Surrogate-model predictions for materials that may not exist

formula, space group, system, functional, remark, charge-state transition level (0/−) referenced to the VBM [eV]
BiLaBa₂O₆, "C2/m, monoclinic", Cl(O) defect, ML-r²SCAN with HSE06 band edges, further charges may be stable, 2.74
MgSrB₂O₅, "P2₁/c, monoclinic", Be(B) defect, ML-r²SCAN with HSE06 band edges, further charges may be stable, 1.61
AgGaSiS4, I-4, Mn on Ga's site, ML-r²SCAN with HSE06 band edges, further charges may be stable, 1.14
InAlP2, Cm, N on P's site, ML-HSE06, further charges may be stable, 2.19
AlGaAg₂Se₄, "I-42m, tetragonal", V(Ag) defect, ML-DD-RSH-CAM, further charges may be stable, 0.10
La3CuGeSe7, P63, Fe on Ge's site, ML-r²SCAN+rVV10 with HSE06 band edges, further charges may be stable, 0.54
Sr₇BaSi₄Se₆, "P2₁/m, monoclinic", V(Se) defect, ML-DD-RSH-CAM, further charges may be stable, 2.19
BaGe₂B₆, "R3m, rhombohedral", K(Ba) defect, ML-DD-RSH-CAM, further charges may be stable, 0.34
Sr3Al2N4, C2/c, Al on N's site, ML-HSE06, further charges may be stable, 2.21
Si₂Se₃S, "Cm, monoclinic", Sb(Si) defect, ML-r²SCAN+rVV10 with HSE06 band edges, further charges may be stable, 1.67
Ta2O5, C2/c, W on Ta's site, ML-r²SCAN with HSE06 band edges, further charges may be stable, 4.05
B₂₂P₃S₄, "P-3m1, trigonal", V(S) defect, ML-HSE06, further charges may be stable, 2.67